Compound & Space group & Functional & Volume-normalised absorption cross-section of a small spherical particle in water over 400–700 nm [μm²/μm³] \\
\hline
tetragonal Ag1 P1 Rh2 & P4/mmm, tetragonal & ML-r2SCAN meta-GGA & 16.1 \\
orthorhombic C1 Ru5 Ti6 & Immm, orthorhombic & ML-r2SCAN meta-GGA & 6.47 \\
rhombohedral Al1 Ni4 Pt2 Ti1 & R$\bar{3}$m, rhombohedral & ML-r2SCAN meta-GGA & 11.4 \\
Ni3B & Fm-3m & ML-r2SCAN meta-GGA & 21.1 \\